Estimated by a model fitted to DFT

Within estimated DFT-HSE06, the Sn_Si–O_i pair in 4H-silicon carbide (P63mc) is found to have a binding energy (positive if they attract) (Sn_Si(0) + O_i(0) → Sn_Si–O_i(0)) of -0.11 eV. The La_Ga–Co_i pair in wurtzite gallium(III) nitride was studied in ML-estimated DFT-HSE06, where its binding energy (positive if they attract) (Fermi level at mid-gap) equals 0.22 eV. A vacancy of O next to interstitial F in monoclinic ZrO2 (P21/c) was studied in ML-DFT-HSE06, where its binding energy (positive if they attract) (v_O(+1) + F_i(-1) → v_O–F_i(0)) equals 1.1 eV. The B_Ga–Li_Ga pair in monoclinic gallium(III) oxide was studied in ML-DFT-HSE06, where its binding energy (positive if they attract) (B_Ga(0) + Li_Ga(-2) → B_Ga–Li_Ga(-2)) equals 0.26 eV. Within estimated DFT-HSE06, the Lu_Si–Mn_Si pair in beta-silicon nitride (P63/m) is found to have a binding energy (positive if they attract) (Fermi level at mid-gap) of -0.36 eV. Within ML-DFT-HSE06, the V_O–Li_i pair in monoclinic hafnia is found to have a binding energy (positive if they attract) (between neutral defects) of 1.35 eV. The V_N–Cl_i pair in wurtzite aluminum nitride was studied in estimated DFT-HSE06, where its binding energy (positive if they attract) (between neutral defects) equals 3.43 eV. Within ML-estimated DFT-HSE06, the Al_In–Ca_In pair in bixbyite indium(III) oxide is found to have a binding energy (positive if they attract) (Al_In(+1) + Ca_In(+1) → Al_In–Ca_In(+2)) of 0.31 eV.